| Compound | Space group | Case | Method | Result |
|---|---|---|---|---|
| K12Sr7ZnSb4O24 | C2/m | - | ML-r²SCAN, of the electrons alone, at long wavelengths | RI 1.78 |
| PbTeS3 | Pnma | V_S (q = 0) | ML-r²SCAN+rVV10 | ΔM_tot per vacancy 0.001 μB |
| Ca2MgPd2 | Immm | - | ML-DFT-r2SCAN | ρλ 15.0 ×10⁻¹⁶ Ω m² |
| P3N3Br3F3 | P2/m | - | ML-r²SCAN and r²SCAN+rVV10 | RI 1.662 |
| C7H6ZnN4S2 | P2_1 | - | ML-r²SCAN+rVV10 | elastic modulus c66 6.4 GPa |
| Ag2SrUS4 | P2/m | - | ML-r²SCAN+rVV10 | separation of the two highest valence bands in the VBM spin channel 0.268 eV |
| Sr2Ag3FeSn4 | P-4m2 | - | ML-DFT-r2SCAN | Re(ε) at 633 nm -5.2 |
| Cu2Ga3 | P-3m1 | - | ML-DFT-r2SCAN | largest phonon band gap 5 1/cm |
| GaAl | P4/ncc | - | ML-DFT-r2SCAN | ε″ (interband, 0.75 eV) 102 |
| BaY3Te2H3S6 | Cm | - | ML-r²SCAN+rVV10 | energy separation between the two lowest conduction bands 0.59 eV |
| MgRuH | P-6m2 | - | ML-r²SCAN+rVV10 | V/N 10.8 A^3/atom |
| NaY2Sb2TeSeI | P4/nmm | - | ML-r²SCAN+rVV10 | net magnetic moment μ 0.000 Bohr magnetons per atom |
| YZr2Sc6Sn3 | P-4m2 | - | ML-DFT-r2SCAN | reflectivity (550 nm) 47.2 % |
| Ca2PdIn8 | P4/mmm | - | ML-DFT-r2SCAN | B/G ratio 1.97 |
| Ca2La3Mg2Ge3O | C2/m | - | ML-DFT-r2SCAN | density of electronic states at ε_F 0.317 per eV per atom |
| MgCoMnIn | F-43m | - | ML-DFT-r2SCAN | reflectivity (550 nm) 50.3 % |
| Ba2AuZn3 | Fmmm | - | ML-DFT-r2SCAN | incompressibility K 35 GPa |
| CuAsS2 | P-4m2 | - | ML-DFT-r2SCAN | electron DOS mass m_de 0.90 mₑ |
| BaCrCl4 | C2/m | T = 300 K | ML-r²SCAN+U+rVV10 | phonon frequency at which cumulative κ_lat reaches 90% of the total 110 1/cm |
| Ba3CaF8 | I4/mmm | - | ML-r²SCAN + SOC | magnitude of the valence-band spin splitting 0.00 meV |
| Rb2HfTe3 | C2/m | - | ML-DFT-r2SCAN | E 29.9 GPa |
| TbGaF4 | Cm | - | ML-DFT-r2SCAN | mean phonon frequency 225 1/cm |
| CaSnO3 | P-1 | - | ML-DFT-r2SCAN | energy separation between the two lowest conduction bands 1.91 eV |
| LuMg2O2(PO4) | C2 | - | ML-r²SCAN shifted to the HSE06 gap + SOC | constringence 62.6 |